Machine-learning estimates, not calculations

Calculations on Cu₃Au (100) [Pm3̄m] grown on ZrB₁₂ (100) [Fm3̄m] with estimated r²SCAN+rVV10 yield a work of separation of 3.72 J/m².
With estimated r²SCAN+rVV10, we obtain for ZrN (100) [Fm3̄m] grown on CdZnTe₂ (100) [P4̄m2] [zincblende (110)] (remark: this method failed a lab check: work of separation) a work of separation of 0.83 J/m².
With estimated r²SCAN+rVV10, we obtain for NiO (100) [Fm3̄m] grown on NaI (100) [Fm3̄m] a work of separation of 0.38 J/m².
With estimated r²SCAN+rVV10, we obtain for AlN (0001)A [P6₃mc] grown on GdAlO₃ (001) [Pnma] a work of separation of 2.86 J/m².
Calculations on Ni (001) bonded to SiO₂ (001) (α-cristobalite structure) with estimated r²SCAN+rVV10 (remark: this method failed a lab check: a work of adhesion's change between two substrates) yield a work of separation of 2.14 J/m².
Calculations on Fd-3m ZnRh2O4(110) on Fm-3m SrCl2(110) with estimated r²SCAN+rVV10 yield a work of separation of 1.19 J/m².
Calculations on AgMg (110) bonded to MgTiO₃ (0001) (ilmenite type) with estimated r²SCAN+rVV10 (remark: this method failed a lab check: a work of adhesion's change between two substrates) yield a work of separation of 1.14 J/m².
With estimated r²SCAN+rVV10, we obtain for Pbcn V2C(010) on Pnma SrCaSi(100) (remark: this method failed a lab check: work of separation) a work of separation of 1.83 J/m².
With estimated r²SCAN+rVV10, we obtain for NdCd (111) [Pm3̄m] grown on LaGaO₃ (110) [Pnma] (remark: this method failed a lab check: work of separation) a work of separation of 2.16 J/m².
With estimated r²SCAN+rVV10, we obtain for TaSi₂ (101̄1) [P6₄22] grown on TiSi (110) [Pnma] a work of separation of 3.32 J/m².
Calculations on ZrGeO₄ (001) [I4₁/a] grown on BaS₃ (001) [P4̄2₁m] with estimated r²SCAN+rVV10 yield a work of separation of 0.52 J/m².
With estimated r²SCAN+rVV10, we obtain for NbRuSb (100) [F4̄3m] grown on Rb₂CaH₄ (001) [I4/mmm] a work of separation of 0.85 J/m².
With estimated r²SCAN+rVV10, we obtain for ZrNi₃ (0001) [P6₃/mmc] grown on PbTe (111) [Fm3̄m] (remark: this method failed a lab check: work of separation) a work of separation of 1.9 J/m².
Calculations on F-43m BP(110) on R-3m TlBiTe2(0001) with estimated r²SCAN+rVV10 yield a work of separation of 0.57 J/m².
With estimated r²SCAN+rVV10, we obtain for LaCuO₂ (011̄2) [R3̄m] grown on Y₂Si₂O₇ (010) [C2/m] a work of separation of 1.1 J/m².
Calculations on Fd-3m Co3O4(110) on Pnma LaScO3(001) with estimated r²SCAN+rVV10 yield a work of separation of 2.62 J/m².
Calculations on BN (100) [F4̄3m] grown on Sb₂Te₂Se (0001) [R3̄m] with estimated r²SCAN+rVV10 yield a work of separation of 0.43 J/m².
With estimated r²SCAN+rVV10, we obtain for Pnma ZrGe(110) on P31c Si3N4(10-10) (remark: this method failed a lab check: work of separation) a work of separation of 2.9 J/m².
With estimated r²SCAN+rVV10, we obtain for Ir₂Si (100) [Pnma] grown on CoPt (100) [P4/mmm] a work of separation of 4.75 J/m².
With estimated r²SCAN+rVV10, we obtain for GaN (112̄0) [P6₃mc] grown on Ba₃GeO (010) [Pnma] a work of separation of 1.13 J/m².
With estimated r²SCAN+rVV10, we obtain for SrNiF₆ (112̄0) [R3̄m] grown on MgO (100) [Fm3̄m] a work of separation of 1.03 J/m².
Calculations on PrBr₃ (101̄0) [P6₃/m] grown on BeF₂ (101̄0) [P3₁21] with estimated r²SCAN+rVV10 yield a work of separation of 0.54 J/m².
With estimated r²SCAN+rVV10, we obtain for NiB (010) [Cmcm] grown on Mo (110) [Im3̄m] a work of separation of 4.43 J/m².
With estimated r²SCAN+rVV10, we obtain for AgMg (110) bonded to Pb-terminated PbTiO₃ (100) (tetragonal perovskite type) (remark: this method failed a lab check: a work of adhesion's change between two substrates) a work of separation of 0.88 J/m².
Calculations on CuAl₂ (101) [I4/mcm] grown on YbPd (110) [Pm3̄m] with estimated r²SCAN+rVV10 yield a work of separation of 2.62 J/m².
Calculations on Cu (100) [Fm3̄m] grown on K₂Se₃ (110) [Cmc2₁] with estimated r²SCAN+rVV10 (remark: this method failed a lab check: work of separation) yield a work of separation of 1.53 J/m².
With estimated r²SCAN+rVV10, we obtain for Mg (101̄1) [P6₃/mmc] grown on Fe₄N (100) [Pm3̄m] a work of separation of 2.41 J/m².
Calculations on SrSn (010) [Cmcm] grown on SrAu₂O₄ (110) [I4₁/a] with estimated r²SCAN+rVV10 (remark: this method failed a lab check: work of separation) yield a work of separation of 3.7 J/m².
Calculations on P21/m Pt6Si5(001) on I4/m CsAgO(101) with estimated r²SCAN+rVV10 (remark: this method failed a lab check: work of separation) yield a work of separation of 0.64 J/m².
Calculations on Zr₃AlN (001) [Cmcm] grown on PtCoO₂ (0001) [R3̄m] with estimated r²SCAN+rVV10 yield a work of separation of 6.22 J/m².
Calculations on P63/mmc Tl(10-11) on I4/mmm VNi3(101) with estimated r²SCAN+rVV10 yield a work of separation of 2.65 J/m².
With estimated r²SCAN+rVV10, we obtain for Ti₂O₃ (0001) [R3̄c] grown on CaCO₃ (0001) [R3̄c] (remark: this method failed a lab check: work of separation) a work of separation of 1.3 J/m².